Surrogate-model predictions

Crystal	Symmetry	Case	Method	Remark	Result
4H-SiC	P63mc	Te at a site normally held by Si in the first coordination shell of Al on the Si sublattice	ML-predicted HSE06	shallow levels aren't counted	E(+1/0) − E_VBM 2.66 eV
cubic In2O3	-	Sn_In-N_i pair	ML-estimated HSE06	shallow levels aren't counted	transition level below conduction band (+1/0) 0.84 eV
cubic AlAs	-	one In atom in place of a host Al atom as a nearest neighbour of a single F interstitial	surrogate HSE06	-	binding energy (positive if they attract) (Fermi level at mid-gap) 0.09 eV
HfZrO4	Pc	V_O defect and Br at a site normally held by O on neighbouring sites, an ordered alloy	ML-predicted HSE06	-	binding energy (positive if they attract) (Br_O(+1) + v_O(0) → Br_O–v_O(+1)) 0.48 eV
Y2O3	Ia-3	Te_O bound to a nearest-neighbour O vacancy in the 0 charge state, bixbyite	surrogate r2SCAN	-	migration barrier 2.91 eV
rhombohedral LiTaO3	-	Zr_i in charge state +2	ML-predicted r2SCAN	-	migration barrier 2.24 eV
B4 ZnO	-	B substituting for Zn next to an extra, interstitial Zn atom	ML-HSE06	-	binding energy when E_F lies at mid-gap -0.15 eV
silicon	-	nearest-neighbour pair of the As-on-Si substitution and the Cr interstitial	estimated HSE06	-	binding energy for all-neutral constituents 0.16 eV
α-Al2O3	-	vacancy of Al next to interstitial Na	ML-estimated HSE06	-	binding energy (positive if they attract) (between neutral defects) 8.74 eV
2H-MoS2	P63/mmc	Be atom occupying a Mo site paired with substitutional F on the S sublattice	ML-HSE06	shallow levels aren't counted	position of the -1/-2 level above the VBM 0.74 eV
β-Ga2O3	-	complex of Fe in place of one Ga atom and Mo replacing a Ga atom	ML-HSE06	shallow levels aren't counted	+3/+2 ionization level above the VBM 1.24 eV
rhombohedral LaAlO3	-	Si on Al's site next to interstitial C	ML-estimated HSE06	shallow levels aren't counted	(+1/0) level measured from the valence band maximum 3.66 eV